Learned estimates of DFT results for real and hypothetical materials (not simulated directly)

When amorphous Y76Al24 oxynitride with 19% N is calculated with ML-DFT (r2SCAN) (remark: a learned potential made the glass), the form. energy is -3.1 eV per atom.
We ran an ML model of the study of adsorption in HSE06+D4 (starting from r2SCAN's structures) on a (210) slab of NbCuGe (#62) and found that its H adsorption energy (HSE06+D4) is -0.7 eV.
We ran ML-hybrid DFT (HSE06) on the Nb self-interstitial in YNbO4 (#15) (remark: further charges may be stable) and found that its (+/0) charge transition level above the VBM is 4.0 eV.
We ran ML-DFT (r2SCAN) on BaGd2In10Ni (#123) and found that its predicted bandgap energy is 0.0 eV.